KTi2Mn2Fe2Si7 [F222] | ML-DFT (r2SCAN) | estimated band gap: 0.00 eV
YMnPb2 [Pbam] | ML-DFT (r2SCAN) | estimated band gap: 0.00 eV